Estimates for ideal, clean interfaces

We ran ML-estimated r²SCAN+rVV10 on a ZrSi(001)/NiAs(10-10) stack and found that its ideal work of separation (W_sep) is 2.41 J m-2.
We ran ML-estimated r²SCAN+rVV10 on a NbO(110)/NiSb2(110) stack and found that its ideal work of separation (W_sep) is 1.92 J m-2.
We ran ML-estimated r²SCAN+rVV10 on a SmRh(110)/Ho(10-10) stack and found that its ideal work of separation (W_sep) is 2.84 J m-2.
When a Fe(110)/BiCuS2(001) stack is calculated with ML-estimated r²SCAN+rVV10 (remark: this method failed a lab check: work of separation), the ideal work of separation (W_sep) is 2.21 J m-2.
When a MoP(0001)/PbSe(100) stack is calculated with ML-estimated r²SCAN+rVV10 (remark: this method failed a lab check: work of separation), the ideal work of separation (W_sep) is 2.66 J m-2.
When a hexagonal MoS2(0001)/SnSe(100) (Pnma) stack is calculated with ML-estimated r²SCAN+rVV10, the ideal work of separation (W_sep) is 0.36 J m-2.
We ran ML-estimated r²SCAN+rVV10 on a TaON(100)/BaSiF6(10-10) stack and found that its ideal work of separation (W_sep) is 0.78 J m-2.
We ran ML-estimated r²SCAN+rVV10 on a LaSe(100)/NiMnSb(110) stack and found that its ideal work of separation (W_sep) is 1.49 J m-2.